Surrogate-model predictions

We ran ML-estimated HSE06 on a N_i interstitial beside a Mg atom occupying a Zn site in wurtzite ZnO (remark: shallow levels aren't counted) and found that its ε(+2/+1) − E_V is 0.41 eV. When the Y_Hf-O_i pair in monoclinic HfO2 (space group P21/c) is calculated with ML-estimated HSE06, the binding energy of the neutral pair is 1.08 eV. When Na migration by the vacancy mechanism in Ga2O3 (space group C2/m) (β-phase, on Ga's site, paired with a vacancy of Ga, charge -5) is calculated with ML-HSE06, the migration barrier is 1.92 eV. We ran ML-HSE06 on a complex of the F-on-O substitution and the Hf_Be substitutional defect at nearest-neighbour separation in wurtzite BeO (remark: shallow levels aren't counted) and found that its -3/-5 ionization level above the VBM is 9.49 eV. When interstitial H next to an extra, interstitial Li atom in diamond-cubic Ge is calculated with ML-predicted HSE06, the energy lowering upon pairing, H_i(-1) + Li_i(+1) → H_i–Li_i(0) is 0.92 eV. We ran ML-HSE06 on a Co_i interstitial beside arsenic on the nitrogen site in c-BN and found that its charge-neutral pair binding energy is 0.58 eV. When migration of interstitial Cd in La2O3 (space group P-3m1) (hexagonal, charge +2) is calculated with surrogate r2SCAN, the activation energy for migration is 0.67 eV. We ran estimated HSE06 on the Nb_Sn-K_i complex in rutile SnO2 and found that its charge-neutral pair binding energy is -0.23 eV. We ran ML-estimated HSE06 on a missing Si atom beside substitutional Mg on the Si sublattice in diamond cubic Si (space group Fd-3m) and found that its binding energy (positive if they attract) (Fermi level at the conduction band's bottom) is 1.55 eV. We ran surrogate r2SCAN on Hf interstitial [+2] in In2O3 (space group Ia-3) (bixbyite) and found that its migration barrier is 2.03 eV. We ran ML-r2SCAN on P in interstitial configuration in charge state +5 in orthorhombic Si2N2O and found that its kinetic barrier to long-range diffusion is 2.2 eV. We ran ML-predicted HSE06 on the Sc_La-H_i complex in rhombohedral LaAlO3 and found that its binding energy evaluated at mid-gap is 0.49 eV. When the interstitial Sr atom carrying total charge +2 in SiO2 (α-quartz) is calculated with ML-estimated r2SCAN, the migration energy is 0.41 eV. When the nearest-neighbour pair of a single Fe atom replacing Hf and a vacant Zr site in HfZrO4 (space group Pc) (an ordered alloy) is calculated with surrogate HSE06, the complex binding energy, Fe_Hf(-1) + v_Zr(-1) → Fe_Hf–v_Zr(-2) is 0.32 eV. When Al on Zr's site next to Zn on Zr's site in baddeleyite (ZrO2) is calculated with estimated HSE06 (remark: shallow levels aren't counted), the transition level above valence band (0/-1) is 1.04 eV. When Al_int, q = +3 in ZnS (space group F-43m) (zinc-blende) is calculated with ML-HSE06, the migration barrier is 1.57 eV.